ML estimates for real and hypothetical materials.

ML-r2SCAN+rVV10 gives hexagonal GaN(10-10) deposited on cubic SnTe(110) (remark: this method failed a lab check) a work of separation (WoS) of 0.94 J/m2.
ML-r2SCAN+rVV10 predicts that orthorhombic SrSn(010) deposited on TaN(10-10) [P-6m2] (remark: this method failed a lab check) has a work of separation (WoS) of 1.24 J/m2.
ML-r2SCAN+rVV10 predicts that D03 LaMg3(111) deposited on SiO2(110) [I-42d] (remark: this method failed a lab check) has a work of separation (WoS) of 2.36 J/m2.
ML-r2SCAN+rVV10 gives Fm-3m Pt(111) on P21/c As2Se3(010) (remark: this method failed a lab check) a work of separation (WoS) of 1.60 J/m2.